# Machine-learning estimates for possibly hypothetical materials (not simulated directly)

orthorhombic P3Se6Tb (Pca2_1, no. 29) was studied in ML-r2SCAN, quasi-harmonic to first order, where its mean linear thermal expansion coefficient at 300 K from r2SCAN equals 16.5 10⁻⁶/K. Within ML-r2SCAN, quasi-harmonic to first order, rhombohedral Ca2Pd3Se8 (R-3m, no. 166) is found to have a mean linear thermal expansion coefficient at 300 K from r2SCAN of 8.9 10⁻⁶/K.